Approximate values from a learned model (not first-principles results)

ML-r2SCAN meta-GGA gives Si4Mn3Al (R-3m) a hydrostatic bulk modulus of 167 GPa. ML-r2SCAN meta-GGA gives Nb21Ga9Ni3GeB28 (Pmmm) a hydrostatic bulk modulus of 230 GPa. ML-r2SCAN meta-GGA gives Y3Rh3In2Zn (Amm2) a hydrostatic bulk modulus of 106 GPa. ML-r2SCAN meta-GGA gives Zr5Ti2Bi (I4/mcm) a hydrostatic bulk modulus of 95 GPa.